crystal  space group  theory  K_0 [GPa]
orthorhombic intermetallic Ba₈In₂Al  Immm  ML-r²SCAN  15.6
Ca2B5O9I·H2O  P1  ML-r²SCAN  78
hexagonal Ti₅O₆(TeO₃)₂  P622  ML-r2SCAN+U+rVV10  73
triclinic Ag₂Cr₂O₇ (silver bichromate)  P1̄  ML-r²SCAN  44.5